Surrogate-model predictions for possibly hypothetical materials (not simulated directly):

Calculations on Tm on In's site in In2AsP (R3m) (in the growth that favours it most) with ML-r²SCAN+rVV10 with HSE06 band edges (remark: further charges may be stable) yield a ΔHf (EF = E_VBM + Eg/2) of 1.74 eV.
Calculations on 1L GeSe/NiSi2 (111) with ML-r²SCAN+rVV10 yield an energy per unit area to separate the interface into unrelaxed slabs of 1.09 J m⁻².